Surrogate-model predictions

Compound, Functional, Work of separation [J/m^2]
Fm-3m PtSn2(110) on P21/c Pd7Se2(001), ML-r2SCAN+rVV10, 2.07